According to ML-r²SCAN+rVV10, amorphous Ta56Hf24Al15Ba5 oxynitride with 32% N (remark: a learned potential made the glass) has an E-modulus of 132 GPa.
At the ML-r²SCAN+rVV10 level, amorphous Sb56Ge15Te29 (remark: a learned potential made the glass) shows an E-modulus of 29.2 GPa.
According to ML-r²SCAN+rVV10, glassy Ta₀.₇₂Al₀.₁₄Sr₀.₁₄O₂.₁₅ (remark: a learned potential made the glass) has an E-modulus of 87 GPa.
At the ML-r²SCAN+rVV10 level, glassy Si₀.₈₁W₀.₁₉O₂.₁₉ (remark: a learned potential made the glass) shows an E-modulus of 55 GPa.
According to ML-r²SCAN+rVV10, glassy Zr₀.₄₇Ta₀.₄₄Zn₀.₀₉O₂.₁₃ (remark: a learned potential made the glass) has an E-modulus of 114 GPa.
At the ML-r²SCAN+rVV10 level, amorphous Zr70Al15Si10Ca5 oxide (remark: a learned potential made the glass) shows an E-modulus of 129 GPa.
At the ML-r2SCAN level, glassy Zr₀.₅₈P₀.₄₂ (remark: a learned potential made the glass; the modulus is about 15% above a fully relaxed glass's) shows an E-modulus of 140 GPa.
At the ML-r²SCAN+rVV10 level, amorphous Si28Sb55Ge17 (remark: a learned potential made the glass) shows an E-modulus of 47.4 GPa.
At the ML-r2SCAN level, amorphous Fe49Mo21B8Co22 (remark: a learned potential made the glass; the modulus is about 15% above a fully relaxed glass's) shows an E-modulus of 160 GPa.
At the ML-r²SCAN+rVV10 level, glassy zinc zirconium tantalum silicon oxynitride (Zr/(Zn+Zr+Ta+Si) = 0.35, Ta/(Zn+Zr+Ta+Si) = 0.2, Si/(Zn+Zr+Ta+Si) = 0.1, N/(N+O) = 0.56) (remark: a learned potential made the glass) shows an E-modulus of 131 GPa.
At the ML-r²SCAN+rVV10 level, glassy Al₀.₃₁W₀.₂₆Zn₀.₂₅Sn₀.₁₈O₁.₈₆ (remark: a learned potential made the glass) shows an E-modulus of 86 GPa.
At the ML-r²SCAN+rVV10 level, glassy Ti₀.₆₈Hf₀.₁₈Ba₀.₁₄O₁.₈₆ (remark: a learned potential made the glass) shows an E-modulus of 106 GPa.
According to ML-r²SCAN+rVV10, glassy silicon-boron-hydrogen (53 at.% Si, 25 at.% B and 22 at.% H, density 1.987 g/cm³) (remark: a learned potential made the glass) has an E-modulus of 88 GPa.
At the ML-r²SCAN+rVV10 level, amorphous Ge67Si15Zn10Pb8 oxide (remark: a learned potential made the glass) shows an E-modulus of 48.1 GPa.
According to ML-r²SCAN+rVV10, amorphous Sn60Ge18Zn14Sb8 oxide (remark: a learned potential made the glass) has an E-modulus of 111 GPa.
At the ML-r²SCAN+rVV10 level, amorphous Hf70Al19Ti11 oxide (remark: a learned potential made the glass) shows an E-modulus of 149 GPa.